Rough figures, taken from calculations and perturbed at random.

Applied to Ga migration by the interstitial mechanism in AlAs (F-43m, zinc-blende, charge +1), approximate DFT-HSE06 gives the migration barrier (in all three dimensions) as 1.32 eV.
Going by approximate DFT-HSE06, the migration barrier (in all three dimensions) for Br_{i} migration in wurtzite aluminum nitride (charge state +1) (remark: In r2SCAN another form that isn't compact lies up to 0.2 eV below the one that the barrier counts from) should be about 1.66 eV.
Applied to diffusion of arsenic-site sulfur via arsenic vacancies in zinc-blende aluminum arsenide (charge state -2), approximate DFT-HSE06 gives the migration barrier (in all three dimensions) as 2.54 eV.
The approximate DFT-HSE06 data give the migration barrier (within the (0 0 1) plane) for Co migration by the interstitial mechanism in BN (P63/mmc, hexagonal, charge +1, unpaired electrons: 2) as 0.94 eV.
According to approximate DFT-HSE06, the migration barrier (in all three dimensions) for Zr migration by the interstitial mechanism in Y2O3 (Ia-3, bixbyite, charge +4) (remark: r2SCAN's barrier changed by -0.51 eV from the smaller supercell to the larger, so it may not be converged in the cell's size; In r2SCAN a form with the displaced host atom further from the guest, or the host further rearranged, lies up to 0.5 eV below the lowest compact form) equals about 1.47 eV.
